Estimates, from a fitted model

For each compound: ML-estimated band gap [eV]; ML-estimated characteristic Debye temperature [K]; ML-estimated formation energy [eV/atom]
P6$_{3}$mc Mg$_{0.4}$Zn$_{0.6}$O: 4.1 490 -2.32
YCeSe$_{3}$: 1.2 240 -2.16
Ge$_{4}$C: 1.0 439 0.16
Zn$_{1.39}$Cd$_{1.61}$P$_{2}$: 1.0 259 -0.28
Y$_{2}$Ge$_{2}$S$_{2}$Se$_{5}$: 1.9 233 -1.20
Rb$_{4}$Si$_{3}$B$_{6}$O$_{16.96}$S$_{0.04}$: 7.1 501 -2.79
Ga$_{3}$Zn$_{5}$K$_{3}$Te$_{9}$Se$_{2}$: 1.7 181 -0.75
Fm$\bar{3}$m Sn$_{0.05}$Pb$_{0.95}$Te$_{0.5}$Se$_{0.35}$S$_{0.15}$: 0.26 170 -0.42